Estimated by a model fitted to DFT

estimated r2SCAN+rVV10 predicts that Fm-3m HfN(100) on Im-3m Ra(110) has a work of separation of 0.68 J/m².

estimated r2SCAN+rVV10 predicts that a Cr$_2$AlC(0001)/tetragonal ZrO$_2$(001) stack (remark: this method failed a lab check: work of separation) has a work of separation of 2.35 J/m².

estimated r2SCAN+rVV10 gives the TiSi-terminated Ti$_5$Si$_3$(10$\bar{1}$1) (Mn5Si3 structure)/CuPd(110) interface (remark: this method has passed no lab check, and failed one on pairs that react) a work of separation of 3.78 J/m².

estimated r2SCAN+rVV10 gives a Na(100)/SrTiN$_2$(001) stack (remark: this method failed a lab check: work of separation) a work of separation of 0.42 J/m².

estimated r2SCAN+rVV10 predicts that P6/mmm FeSn(0001) on C2/m CuNbO3(021) (remark: this method failed a lab check: work of separation) has a work of separation of 1.41 J/m².

estimated r2SCAN+rVV10 predicts that I4/mcm TiSb2(101) on P63/mmc InGaO3(10-12) (remark: this method failed a lab check: work of separation) has a work of separation of 1.67 J/m².

estimated r2SCAN+rVV10 gives Pnma CaSnO3(001) on P63/mmc BaNiO3(11-20) a work of separation of 1.04 J/m².

estimated r2SCAN+rVV10 gives a CaTi$_2$O$_4$(001)/PrHg(111) stack a work of separation of 1.83 J/m².